Surrogate-model predictions

At the estimated HSE06 level, F substituting for O paired with an extra, interstitial Cu atom in monoclinic HfO2 in P21/c shows a defect-pair binding energy for F_O(+1) + Cu_i(-1) → F_O–Cu_i(0) of 0.63 eV.